Surrogate-model predictions

* θ-Al2O3, Cl occupying one O site adjacent to substitutional As on the Al site: ML-HSE06 binding energy in the neutral charge state 2.13 eV
* 4H-SiC [P63mc], B on C's site next to interstitial vanadium (V, which isn't a vacancy): ML-estimated HSE06 (remark: shallow levels aren't counted) transition level above valence band (0/-1) 3.07 eV